ZnAl$_2$O$_4$(111) [Fd$\bar{3}$m]/InAs(110) [F$\bar{4}$3m] heterointerface, coincidence cell 2 by ML-r2SCAN+rVV10 with HSE06 band edges => valence band offset E$_v$(ZnAl$_2$O$_4$) − E$_v$(InAs) -2.50 eV